Predictions of a model fitted to DFT

Crystal & Space group & Case & Theory & Result \\
\hline
MoMg2 & P6222 & - & ML-DFT-r2SCAN & average linear thermal expansion coefficient at 300 K 12.3 ppm/°C \\
PS8V4 & F-43m, no. 216 & (211) facet & ML-DFT-r2SCAN & γ_surf 0.28 J/m2 \\